film of PdGa on SiGe (100) | ML-r²SCAN with HSE06 band edges (remark: this method failed a lab check) | E_c − E_F at the interface 0.78 eV
film of YPb3 on InGaAs2 (110) | ML-r²SCAN with HSE06 band edges (remark: this method failed a lab check) | E_c − E_F at the interface -0.16 eV
Pd3Sn on AlN(0001) | ML-r²SCAN with HSE06 band edges (remark: this method failed a lab check) | E_c − E_F at the interface 2.64 eV
Pd2As on ZnO(0001) | ML-r²SCAN with HSE06 band edges (remark: this method failed a lab check) | E_c − E_F at the interface 0.02 eV